Surrogate-model predictions

K$_3$OI (100) [Pm$\bar{3}$m]/KDyS$_2$ (10$\bar{1}$4) [R$\bar{3}$m] interface; ML-r2SCAN+rVV10; work of interfacial separation 0.73 J m-2
BaO (100) [Fm$\bar{3}$m]/CuGaO$_2$ (01$\bar{1}$2) [R$\bar{3}$m] interface; ML-r2SCAN+rVV10; work of interfacial separation 0.61 J m-2
Ta (110) [Im$\bar{3}$m]/IrO$_2$ (100) [P4$_2$/mnm] interface; ML-r2SCAN+rVV10; work of interfacial separation 5.55 J m-2
YNi$_2$ (100) [Fd$\bar{3}$m]/HfH$_2$ (101) [I4/mmm] interface; ML-r2SCAN+rVV10; work of interfacial separation 2.63 J m-2
NbIr (110) [P4/mmm]/BAs (110) [F$\bar{4}$3m] interface; ML-r2SCAN+rVV10 (remark: this method failed a lab check: work of separation); work of interfacial separation 3.29 J m-2
BiOF (001) [P4/nmm]/NdS$_2$ (100) [P2$_1$/c] interface; ML-r2SCAN+rVV10; work of interfacial separation 0.7 J m-2
Li (110) [Im$\bar{3}$m]/RuGa$_2$ (111) [Fddd] interface; ML-r2SCAN+rVV10 (remark: this method failed a lab check: work of separation); work of interfacial separation 2.12 J m-2
V$_5$Si$_3$ (101) [I4/mcm]/Mo$_2$C (111) [Pbcn] interface; ML-r2SCAN+rVV10; work of interfacial separation 4.96 J m-2
TeO$_2$ (101) [P4$_1$2$_1$2]/NaBr (100) [Fm$\bar{3}$m] interface; ML-r2SCAN+rVV10; work of interfacial separation 0.28 J m-2
BN (110) [F$\bar{4}$3m]/KLaO$_2$ (10$\bar{1}$4) [R$\bar{3}$m] interface; ML-r2SCAN+rVV10; work of interfacial separation 0.78 J m-2
LaPd$_3$ (100) [Pm$\bar{3}$m]/Si (100) [Fd$\bar{3}$m] interface; ML-r2SCAN+rVV10 (remark: this method failed a lab check: work of separation); work of interfacial separation 3.49 J m-2
Pm-3m NbIr3(111) on P63/mmc LiO(0001); ML-r2SCAN+rVV10 (remark: this method failed a lab check: work of separation); work of interfacial separation 1.14 J m-2
YSi (010) [Cmcm]/CsN$_3$ (112) [I4/mcm] interface; ML-r2SCAN+rVV10 (remark: this method failed a lab check: work of separation); work of interfacial separation 1.07 J m-2
Co$_2$Si (001) [Pnma]/InSbS$_3$ (001) [Pnma] interface; ML-r2SCAN+rVV10 (remark: this method failed a lab check: work of separation); work of interfacial separation 1.6 J m-2
Ba (110) on CaF$_2$ (111); ML-r2SCAN+rVV10 (remark: this method failed a lab check: a work of adhesion's change between two substrates); work of separation (WoS) 0.41 J m-2
YPd$_3$ (110) [Pm$\bar{3}$m]/MoN (10$\bar{1}$0) [P6$_3$mc] interface; ML-r2SCAN+rVV10; work of interfacial separation 3.01 J m-2
Li (111) [Im$\bar{3}$m]/BN (111)A [F$\bar{4}$3m] interface; ML-r2SCAN+rVV10 (remark: this method failed a lab check: work of separation); work of interfacial separation 2.14 J m-2
P4/mmm FePd(001) on Cmcm Sr2Ta2O7(010); ML-r2SCAN+rVV10 (remark: this method failed a lab check: work of separation); work of interfacial separation 1.4 J m-2
P4/mbm Ta3B2(111) on I-42d CdGeAs2(110); ML-r2SCAN+rVV10 (remark: this method failed a lab check: work of separation); work of interfacial separation 2.88 J m-2
Pm-3m LaMg(100) on I4/mcm Mo2B(101); ML-r2SCAN+rVV10; work of interfacial separation 2.89 J m-2
P63/mmc Ta2AlC(0001) on P4/mmm FePt(001); ML-r2SCAN+rVV10; work of interfacial separation 6.03 J m-2
C2/m As2Te3(201) on I-42d CuAlS2(101); ML-r2SCAN+rVV10; work of interfacial separation 0.29 J m-2
CuZn (110) on GaPO$_4$ (01$\bar{1}$2); ML-r2SCAN+rVV10 (remark: this method failed a lab check: a work of adhesion's change between two substrates); work of separation (WoS) 0.81 J m-2
Zr$_3$Te (100) [I$\bar{4}$]/CuAlO$_2$ (10$\bar{1}$0) [P6$_3$/mmc] interface; ML-r2SCAN+rVV10 (remark: this method failed a lab check: work of separation); work of interfacial separation 1.78 J m-2
Sc$_2$C (0001) [P$\bar{3}$m1]/Y$_5$Si$_3$ (10$\bar{1}$0) [P6$_3$/mcm] interface; ML-r2SCAN+rVV10; work of interfacial separation 2.57 J m-2
YB$_{12}$ (111) [Fm$\bar{3}$m]/SrCaSn (100) [Pnma] interface; ML-r2SCAN+rVV10 (remark: this method failed a lab check: work of separation); work of interfacial separation 1.66 J m-2
DyH$_2$ (111) [Fm$\bar{3}$m]/CaSO$_4$ (100) [Cmcm] interface; ML-r2SCAN+rVV10 (remark: this method failed a lab check: work of separation); work of interfacial separation 0.85 J m-2
Fe$_3$O$_4$ (110) [Fd$\bar{3}$m]/CuInSe$_2$ (110) [I$\bar{4}$2d] interface; ML-r2SCAN+rVV10 (remark: this method failed a lab check: work of separation); work of interfacial separation 1.07 J m-2
Ru$_2$Si (010) [Pnma]/Ti$_3$Ge (110) [I$\bar{4}$] interface; ML-r2SCAN+rVV10; work of interfacial separation 4.06 J m-2
ScAl$_3$ (100) [Pm$\bar{3}$m]/Ir (111) [Fm$\bar{3}$m] interface; ML-r2SCAN+rVV10; work of interfacial separation 5.1 J m-2
P213 RuSi(100) on Fm-3m Na2O(111); ML-r2SCAN+rVV10; work of interfacial separation 0.93 J m-2
C2/m Hf2Te(001) on P63/mmc Sm(0001); ML-r2SCAN+rVV10; work of interfacial separation 1.81 J m-2